This document contains no calculations or measurements, only machine-learned estimates of what each named method would give. Some random noise has been added.

The ML-estimated r2SCAN+rVV10 prediction for the work of adhesion (energy per area to part the interface into relaxed surfaces, leaving the impurity where the energy is lower) of Mo(110) on Sr-ended SrHfO3(101) (orthorhombic perovskite structure) with F at 4.5 atoms per nm² between them (remark: this method failed a lab check: a work of adhesion's change between two substrates) is 1.00 J/m2.
The ML-estimated HSE06 pair binding energy (energy of the isolated neutral defects minus that of the neutral pair) for SiGe with a single Ni interstitial sitting right next to H on the Ge sublattice is 3.0 eV.
Estimated binding energy (neutral pair relative to its separate neutral parts, positive if bound) for an interstitial Na atom and a substitutional Co atom side by side in Ge (Fd-3m) (ML-estimated HSE06): about 0.96 eV.
When a layer of Cr(110) on a substrate of TiB(210) (FeB structure) with Al at 12.8 atoms per nm² sandwiched between them (remark: not checked against measurements) is treated with ML-estimated r2SCAN, the relaxed interfacial work of separation is 3.35 J/m2.
In the case of substitutional O on the Se site paired with the Sc interstitial at nearest-neighbour distance in zinc-blende ZnSe, the pairing energy (isolated neutral defects minus neutral pair, positive if bound) from ML-estimated HSE06 is 1.2 eV.
ML-estimated r2SCAN puts the relaxed work of separation for the Cu(001)/zircon-type HfSiO4(101) interface after the addition of a sheet density of 1.3e15 Cl atoms per cm² (remark: not checked against measurements) at about 0.28 J/m².
Note that the ML-estimated HSE06 pair binding energy for one Bi atom in place of a host Al atom and a single Re atom replacing Al side by side in AlAs (F-43m) (remark: all defects neutral) is about 0.7 eV.
Evaluating the relaxed interfacial work of separation for Be(0001)/Nb-ended NbB2(0001) (aluminium diboride structure) with a sheet density of 1.0e15 B atoms per cm² between film and substrate (remark: not checked against measurements) with ML-estimated r2SCAN gives 4.22 J/m2.
In this work, the defect binding energy (pair and separate parts all uncharged, positive means bound) for a pair of adjacent defects in SiGe, ordered as zinc blende (the real alloy is random) comprising Cr occupying one Si site and an extra Ni atom between lattice sites at the ML-estimated HSE06 level is 1.71 eV.
Based on ML-estimated r2SCAN+rVV10, the work of separation (relaxed separated slabs minus the joined interface, per unit area, with the impurity on its preferred side) for the In(101)/C54-type TiSi2(010) boundary decorated with H at a coverage of 0.33 ML (remark: this method has passed no lab check, and failed one on pairs that react) is estimated at 1.33 J/m2.
The ML-estimated HSE06 prediction for the binding energy (energy released when two neutral defects form a neutral pair) of zinc-blende GaP containing one Nb atom in an interstitial position and Ca substituting for Ga as nearest neighbours is 2.55 eV.
With exchange and correlation described by ML-estimated HSE06, the defect binding energy (pair and separate parts all uncharged, positive means bound) for the Li interstitial with substitutional Sc on the B site as its nearest neighbour in cubic BN is about 0.5 eV.
For the best-site segregation energy of the Mg_Si substitutional defect at an interface site in the CoSi2 (fluorite type)/SiGe(110) stack (remark: an idealized interface), ML-estimated r2SCAN yields -1.1 eV.
